Approximate values from a learned model

ML-HSE06 hybrid DFT run on LuLaO3 (R3c, No. 161) finished: clamped-ion dielectric permittivity ε(∞) = 4.03
ML-r2SCAN+U and HSE06 run on CoMg14SrO16 (Pmmm, No. 47) finished: clamped-ion dielectric permittivity ε(∞) = 3.14
ML-r2SCAN meta-GGA run on Li3AsO4 (P2/c, No. 13) finished: optical dielectric constant calculated with r2SCAN = 3.07
ML-r2SCAN meta-GGA run on Cs4PH2I3 (Fmm2) finished: optical dielectric constant calculated with r2SCAN = 2.97
ML-r2SCAN meta-GGA run on Ca4O9P2 (P-1, No. 2) finished: optical dielectric constant calculated with r2SCAN = 2.82
ML-PBE0 run on MoPt2O6 (P42/mnm, No. 136) finished: clamped-ion dielectric permittivity ε(∞) = 9.9
ML-HSE06, on the structure from r2SCAN+U run on V15O16 (P1, No. 1) finished: clamped-ion dielectric permittivity ε(∞) = 7.83
ML-HSE06 hybrid DFT run on LiZnSO4F (Pnma, No. 62) finished: clamped-ion dielectric permittivity ε(∞) = 2.48
ML-HSE06 hybrid DFT run on BeSc2Li3Se8 (P-1, No. 2) finished: clamped-ion dielectric permittivity ε(∞) = 7.24
ML-HSE06 hybrid DFT run on Ge3(AsO4)2 (P21/c) finished: clamped-ion dielectric permittivity ε(∞) = 3.24
ML-r2SCAN meta-GGA run on SnMg10B6N14 (Cmce, No. 64) finished: optical dielectric constant calculated with r2SCAN = 3.82
ML-r2SCAN meta-GGA run on Zn5SeS4 (I-4, No. 82) finished: optical dielectric constant calculated with r2SCAN = 5.62
ML-r2SCAN meta-GGA run on Sn3Ag2Sr5S12 (I4mm, No. 107) finished: optical dielectric constant calculated with r2SCAN = 5.54
ML-HSEsol run on RbPbPS4 (Fmmm) finished: clamped-ion dielectric permittivity ε(∞) = 4.77
ML-r2SCAN meta-GGA run on GaCsSe2 (I-42d, No. 122) finished: clamped-ion dielectric permittivity ε(∞) = 4.82
ML-r2SCAN meta-GGA run on KScSe2O8 (C2/m, No. 12) finished: clamped-ion dielectric permittivity ε(∞) = 2.73
ML-r2SCAN0 run on Hf6Ag7Cl31 (R-3, No. 148) finished: clamped-ion dielectric permittivity ε(∞) = 3.25
ML-HSE06, on the structure from r2SCAN+U run on ZrLi2O3 (Fddd, No. 70) finished: clamped-ion dielectric permittivity ε(∞) = 3.61
ML-r2SCAN and r2SCAN+rVV10 run on HoSbTe3 (R3m, No. 160) finished: clamped-ion dielectric permittivity ε(∞) = 16.3
ML-r2SCAN meta-GGA run on UIn2O6 (C2/m) finished: optical dielectric constant calculated with r2SCAN = 4.83
ML-r2SCAN meta-GGA run on Al4InLiS8 (F-43m, No. 216) finished: clamped-ion dielectric permittivity ε(∞) = 5.69
ML-r2SCAN meta-GGA run on MnZrK2Te4 (P2/c, No. 13) finished: optical dielectric constant calculated with r2SCAN = 8.4
ML-HSE06 hybrid DFT run on TiW3As6O24 (P1, No. 1) finished: clamped-ion dielectric permittivity ε(∞) = 3.67
ML-r2SCAN meta-GGA run on H2B2SeS3 (P-1) finished: clamped-ion dielectric permittivity ε(∞) = 4.59
ML-r2SCAN meta-GGA run on GaTa2LaSr8O16 (P-1, No. 2) finished: clamped-ion dielectric permittivity ε(∞) = 3.83
ML-r2SCAN+U and HSE06 run on VCl2F2 (P2/c) finished: clamped-ion dielectric permittivity ε(∞) = 3.37
ML-r2SCAN and r2SCAN+rVV10 run on DyPS4 (I41/acd, No. 142) finished: clamped-ion dielectric permittivity ε(∞) = 5.64
ML-r2SCAN meta-GGA run on GaSiAs (P3m1, No. 156) finished: optical dielectric constant calculated with r2SCAN = 11.4
ML-r2SCAN meta-GGA run on Ag2Ga4Zn3P2Se13 (P21/c, No. 14) finished: clamped-ion dielectric permittivity ε(∞) = 7.10
ML-r2SCAN and HSE06 run on CsSrF6 (P-1, No. 2) finished: clamped-ion dielectric permittivity ε(∞) = 2.59
ML-r2SCAN meta-GGA run on InYPb2S5 (Cmc21, No. 36) finished: optical dielectric constant calculated with r2SCAN = 7.73
ML-HSE06 hybrid DFT run on CsGeIr2Au3S12 (R3, No. 146) finished: clamped-ion dielectric permittivity ε(∞) = 7.44